formula	symmetry	method	mean electron mass [electron masses]
NaCuSe	P6_3/mmc, #194	ML-r²SCAN	0.103
C20H40N4P2	P-1, #2	ML-r2SCAN+rVV10	4.0
CsAcSiO4	P2_1/m, #11	ML-r²SCAN	0.46
Mn2BaI6	C2/m, #12	ML-r2SCAN+U+rVV10	1.17
C12H20ZnN2O12	P-1, #2	ML-r2SCAN+U+rVV10	8.4
Ba3Sr4Sb6O27	P2_1/c, #14	ML-r²SCAN	2.51
Li2PbZrF8	I-4, #82	ML-r²SCAN	13.2
Na3LiFe4F24	P1, #1	ML-r2SCAN+U	16.9
Na3GeO3(OH)·H2O	P2_1/c, #14	ML-r²SCAN	0.46
UHTe	R-3	ML-r²SCAN	0.86
CuC3N2H4I3	P-3m1, #164	ML-r2SCAN+rVV10	1.85
CeGdCu2O2Te2	P4mm, #99	ML-r²SCAN	3.0
YIn2N3	Pmn21	ML-r²SCAN	0.170
Lu2W3O12	C2/c, #15	ML-r²SCAN	3.2
FrNaB2H8	P-1, #2	ML-r²SCAN	0.67
C13H19N3O2	P3m1, #156	ML-r2SCAN+rVV10	5.8
TlPt(SO4)2	C2/m	ML-r²SCAN	4.3
K3Na10U5In2Br30	R3	ML-r2SCAN+rVV10	12.5
LaSBr	Pnma	ML-r2SCAN+rVV10	1.00
CsRbBe2ClF9	P1, #1	ML-r²SCAN	17.5
K3RuO3	Cmcm	ML-r²SCAN	22.2
RaVAsO6	P312, #149	ML-r²SCAN	0.96
RbAgH3	I4/mmm, #139	ML-r2SCAN+rVV10	0.34
Rb2SrP2O7	C2/c, #15	ML-r²SCAN	0.49
Fr2AgF4	Cmce, #64	ML-r²SCAN	2.8
ZnGaSiBr	R-3m, #166	ML-r2SCAN+rVV10	0.236
ZnCr3Cu2As3O15	Pnma, #62	ML-r2SCAN+U	9.5
RaLaCuSnSO3	Cmcm, #63	ML-r2SCAN+rVV10	0.62
Mn4Si5O15	P-1, #2	ML-r2SCAN+U	11.5
AgGa(SO4)2	C2/m, #12	ML-r²SCAN	0.53
NaY(SeO3)2	Pna2_1, #33	ML-r²SCAN	3.1
RbNa2AsS4	I-42m, #121	ML-r²SCAN	0.77